Estimates for ideal, clean interfaces

P4/mmm CoPt(001) on Pnma CaSnO3(100) by ML-r²SCAN+rVV10 (remark: this method failed a lab check: work of separation) → work of separation 2.66 J/m²
rhombohedral Bi4Se3 (0001) on a trigonal CaI2 (0001) substrate by ML-r²SCAN+rVV10 (remark: this method failed a lab check: work of separation) → work of separation 0.24 J/m²
orthorhombic HfSi2 (021) on a cubic La2O3 (110) substrate by ML-r²SCAN+rVV10 (remark: this method failed a lab check: work of separation) → work of separation 1.12 J/m²
P6/mmm TiB2(10-11) on Pbcn AlTaO4(001) by ML-r²SCAN+rVV10 (remark: this method failed a lab check: work of separation) → work of separation 1.63 J/m²
M'-GdTaO4 (001) on a cubic Cu3TaS4 (110) substrate by ML-r²SCAN+rVV10 → work of separation 0.66 J/m²
hexagonal CuS (0001) on a cubic CdTe (100) substrate by ML-r²SCAN+rVV10 (remark: this method failed a lab check: work of separation) → work of separation 0.61 J/m²
body-centered tetragonal In (001) on a TiSi2 (010) [Fddd] substrate by ML-r²SCAN+rVV10 → work of separation 1.63 J/m²
Fm-3m PtSn2(110) on P42/mnm SnO2(110) by ML-r²SCAN+rVV10 (remark: this method failed a lab check: work of separation) → work of separation 0.96 J/m²
P-62m TaN(11-20) on P6/mmm YCo5(11-21) by ML-r²SCAN+rVV10 → work of separation 3.09 J/m²
C15 YRh2 (111) on a L12 VRh3 (100) substrate by ML-r²SCAN+rVV10 → work of separation 4.03 J/m²
tetragonal PdHg (101) on a monoclinic In6S7 (001) substrate by ML-r²SCAN+rVV10 (remark: this method failed a lab check: work of separation) → work of separation 0.63 J/m²
Pm-3m Ni3Si(100) on Fddd TiSi2(001) by ML-r²SCAN+rVV10 → work of separation 5.13 J/m²
P-6m2 NbN(10-12) on I4/mmm Pt2Si(100) by ML-r²SCAN+rVV10 → work of separation 3.86 J/m²
I4/mmm NbGa3(001) on Fd-3m LaRh2(110) by ML-r²SCAN+rVV10 → work of separation 3.23 J/m²
orthorhombic Cr3C2 (001) on a hexagonal NbB2 (0001) substrate by ML-r²SCAN+rVV10 → work of separation 5.42 J/m²
bcc Cs (100) on a rock-salt ThSe (100) substrate by ML-r²SCAN+rVV10 → work of separation 0.3 J/m²
orthorhombic CrB (111) on a monoclinic Ni3Sn4 (100) substrate by ML-r²SCAN+rVV10 → work of separation 3.2 J/m²
L12 VIr3 (111) on a cubic ScSe (100) substrate by ML-r²SCAN+rVV10 → work of separation 2.52 J/m²
P63/mmc Ti2AlC(0001) on P21/m V2O5(001) by ML-r²SCAN+rVV10 (remark: this method failed a lab check: work of separation) → work of separation 4.85 J/m²
B-ended MgB2 (10−14) with an Y (0001) overlayer by ML-r²SCAN+rVV10 (remark: this method has passed no lab check, and failed one on pairs that react) → work of separation 2.87 J/m²
MgWO4 (010) with an AgMg (110) overlayer by ML-r²SCAN+rVV10 (remark: this method failed a lab check: a work of adhesion's change between two substrates) → work of separation 0.7 J/m²
orthorhombic Pb2OClF (001) on a tetragonal ZnGeAs2 (101) substrate by ML-r²SCAN+rVV10 → work of separation 0.54 J/m²
hexagonal PdTe (10-11) on a trigonal La2O2S (0001) substrate by ML-r²SCAN+rVV10 (remark: this method failed a lab check: work of separation) → work of separation 0.65 J/m²
tetragonal Ta3B2 (110) on an ε-GaSe (0001) substrate by ML-r²SCAN+rVV10 (remark: this method failed a lab check: work of separation) → work of separation 1.37 J/m²
Pm-3m ScPt(110) on Im-3 IrSb3(110) by ML-r²SCAN+rVV10 (remark: this method failed a lab check: work of separation) → work of separation 2.05 J/m²
orthorhombic V3B4 (001) on a tetragonal CuBSe2 (103) substrate by ML-r²SCAN+rVV10 (remark: this method failed a lab check: work of separation) → work of separation 2.37 J/m²
cubic ScAl3 (110) on a FeB-type ZrGe (001) substrate by ML-r²SCAN+rVV10 → work of separation 2.13 J/m²
orthorhombic ZrGeTe4 (010) on a tetragonal ZnSiAs2 (101) substrate by ML-r²SCAN+rVV10 → work of separation 0.2 J/m²
Pm-3m MgPd(110) on Pnma IrGe(001) by ML-r²SCAN+rVV10 → work of separation 2.45 J/m²
trigonal SiTe2 (01-11) on a CdSb-type ZnAs (100) substrate by ML-r²SCAN+rVV10 (remark: this method failed a lab check: work of separation) → work of separation 0.4 J/m²
tetragonal MoSi2 (110) on a cubic Si (110) substrate by ML-r²SCAN+rVV10 (remark: this method failed a lab check: work of separation) → work of separation 2.58 J/m²
A15 Nb3Au (100) on a bcc Nb (100) substrate by ML-r²SCAN+rVV10 → work of separation 4.4 J/m²